# Output of a DFT surrogate for possibly hypothetical materials (not calculations)

[ML-r2SCAN meta-GGA] a-ZrO₂ covered by W₃In, with 4.5 O/nm² at the interface (remark: a learned potential made the glass): work per unit area to separate the interface without relaxation = 2.5 J m-2